These calculated values have been blurred a little, so none is exact.

For the Ge1−xSnx (x = 0.03125)/AlAs heterojunction on GaAs(110) (remark: this method failed a lab check: barrier for electrons), the conduction band offset Ec(AlAs) − Ec(Ge0.96875Sn0.03125) expected from approximate HSE06 + SOC is about 0.04 eV.
The approximate HSE06 + SOC result for the conduction band offset Ec(AlP0.5625Sb0.4375) − Ec(Ge) of Ge/AlP0.5625Sb0.4375 on Ge(110) (remark: this method failed a lab check: barrier for electrons) is about -0.28 eV.
In approximate HSE06 + SOC, the conduction band offset Ec(In0.6875Al0.3125As0.8125Sb0.1875) − Ec(In0.8125Al0.1875Sb) associated with the InxAl1−xSb (x = 0.8125)/In0.6875Al0.3125As0.8125Sb0.1875 heterojunction on InP0.4375Sb0.5625(001) is about -0.58 eV.
For reference, the approximate HSE06 + SOC conduction band offset Ec(In0.625Ga0.375As) − Ec(InAs0.5625P0.4375) for the InAs1−xPx (x = 0.4375)/InxGa1−xAs (x = 0.625) heterojunction on AlP0.25Sb0.75(001) is about -0.2 eV.
